The room-temperature ML-estimated fundamental band gap in Cd₃Se₂I₂ is 2.74 eV.